Task: estimate the ML-r2SCAN meta-GGA result for tetragonal Mg2In8Bi (P4/mmm).
Answer: states at the Fermi level 0.422 per eV per atom

Q: What does ML-HSE06 with spin–orbit coupling give for the junction between InGaAs (50% In) and In0.4375Al0.4375Ga0.125As0.3125P0.6875 (substrate: In0.375Al0.625As(001))?
A: The predicted first layer's gap is 0.70 eV.

Task: estimate the ML-r2SCAN meta-GGA result for triclinic K2HgPu3O12 (P1).
Answer: distance to the next conduction band of its spin 0.10 eV

Q: What does ML-r2SCAN with HSE06 band edges give for O_P in tetragonal MgP2 (P43212) (at the chemical potential limit most favorable to the defect) (remark: further charges may be stable)?
A: The formation energy with Fermi level at valence band top (charge -1) is 4.30 eV.